Estimated by a model fitted to DFT

crystal, method, remark, work of separation [J m⁻²]
Ca(001) on NbO(110) (niobium monoxide structure), surrogate r2SCAN+rVV10, "this method has passed no lab check, and failed one on pairs that react", 2
Pnma SrY2O4(001) on R3m GeTe(11-20), surrogate r2SCAN+rVV10, -, 0.8
P63/mmc Zr(10-10) on Fd-3m LaMg2(111), surrogate r2SCAN+rVV10, -, 2.5
P42/mnm MoO2(100) on Pm-3m BaMoO3(100), surrogate r2SCAN+rVV10, -, 1.8
F-43m InAs(111)A on I-42d SiO2(101), surrogate r2SCAN+rVV10, -, 1.4
CuGaSe2(110) [I-42d] on GdGaO3(100) [Pnma], surrogate r2SCAN+rVV10, -, 1.2
Ca(100) [Fm-3m] on GeO2(100) [P42/mnm], surrogate r2SCAN+rVV10, this method failed a lab check: work of separation, 2.6
Pd(111)/Nb-terminated NbB2(0001) (aluminium diboride type) interface, surrogate r2SCAN+rVV10, "this method has passed no lab check, and failed one on pairs that react", 5.6
Rh2P(100) [Fm-3m] on CuS2(110) [Pa-3], surrogate r2SCAN+rVV10, -, 3.5
Zr5Si3(10-11) [P63/mcm] on NiGe(101) [Pnma], surrogate r2SCAN+rVV10, -, 3.4
Sc(0001)/BeAl2O4(101) (olivine type) interface, surrogate r2SCAN+rVV10, this method failed a lab check: a work of adhesion's change between two substrates, 2.3
NbAs(101) [I41md] on YSi2(10-11) [P6/mmm], surrogate r2SCAN+rVV10, -, 2
Zr(0001)/IrO2(110) (rutile type) interface, surrogate r2SCAN+rVV10, "this method has passed no lab check, and failed one on pairs that react", 6.1
LaCuO3(11-20) [R-3c] on Ga2O3(01-12) [R-3c], surrogate r2SCAN+rVV10, this method failed a lab check: work of separation, 1.2
ScPt3(110) [Pm-3m] on Li2Te(110) [Fm-3m], surrogate r2SCAN+rVV10, this method failed a lab check: work of separation, 1.8
CuPd(110) on CaF2(110) (fluorite structure), surrogate r2SCAN+rVV10, this method failed a lab check: a work of adhesion's change between two substrates, 0.7
SnS2(0001) [P-3m1] on CuBSe2(110) [I-42d], surrogate r2SCAN+rVV10, -, 0.2
Fdd2 Ba3P4(010) on I41/amd GdVO4(100), surrogate r2SCAN+rVV10, -, 0.8
Au2O3(110) [Fdd2] on SrTiO3(110) [Pm-3m], surrogate r2SCAN+rVV10, -, 2
Fm-3m Rh(111) on Fm-3m YPo(100), surrogate r2SCAN+rVV10, -, 2.7
ZrGe2(001) [Cmcm] on NdSe(100) [Fm-3m], surrogate r2SCAN+rVV10, -, 1.3
Ti9Se2(010) [Pbam] on Be(0001) [P63/mmc], surrogate r2SCAN+rVV10, -, 2.1
Pb2O3(10-1) [P21/c] on MoS2(0001) [P63/mmc], surrogate r2SCAN+rVV10, -, 0.4
ZrW2(110) [Fd-3m] on MgAu(100) [Pm-3m], surrogate r2SCAN+rVV10, -, 3.5
YPtSb(110) [F-43m] on RbLaS2(10-14) [R-3m], surrogate r2SCAN+rVV10, -, 0.8
ThP(100) [Fm-3m] on TaMoN(001) [P4/nmm], surrogate r2SCAN+rVV10, -, 1.4
P63/mmc Ti2GaN(0001) on Fm-3m PtIn2(110), surrogate r2SCAN+rVV10, -, 3.5
I4/mmm BaO2(110) on I-42d CuAlS2(101), surrogate r2SCAN+rVV10, -, 0.7
ScNi2(111) [Fd-3m] on LiOH(001) [P4/nmm], surrogate r2SCAN+rVV10, this method failed a lab check: work of separation, 1.3
SrGa4(101) [I4/mmm] on ZrRu(100) [Pm-3m], surrogate r2SCAN+rVV10, -, 3.7
P63/mmc Hf3Al3C5(0001) on C2/m TiO(20-1), surrogate r2SCAN+rVV10, -, 2.3
BaZrO3(100) [Pm-3m] on CaHBr(001) [P4/nmm], surrogate r2SCAN+rVV10, -, 0.3